Surrogate-model predictions

cubic Pd₁₃Te₃(100) grown on cubic RuAl(100) by estimated r2SCAN+rVV10 => work of separation 3.87 J/m²
rutile-type IrO₂(110) grown on bct In(001) by estimated r2SCAN+rVV10 => work of separation 2.53 J/m²
tetragonal CuAl₂(110) grown on trigonal Li₂CeP₂(0001) by estimated r2SCAN+rVV10 (remark: this method failed a lab check: work of separation) => work of separation 1.06 J/m²
face-centered cubic Pt(111) grown on tetragonal LaCuOSe(101) by estimated r2SCAN+rVV10 (remark: this method failed a lab check: work of separation) => work of separation 1.66 J/m²
face-centered cubic Pd(111) grown on cubic InP(111)A by estimated r2SCAN+rVV10 (remark: this method failed a lab check: work of separation) => work of separation 2.79 J/m²
Pm-3m ZrRh3(110) on Pn-3m SiC2N4(110) by estimated r2SCAN+rVV10 (remark: this method failed a lab check: work of separation) => work of separation 1.72 J/m²
cubic Na₂Se(111) grown on rhombohedral NaBiO₃(0001) by estimated r2SCAN+rVV10 => work of separation 0.68 J/m²
monoclinic Al₂O₃(100) grown on tetragonal SnF₄(001) by estimated r2SCAN+rVV10 => work of separation 0.24 J/m²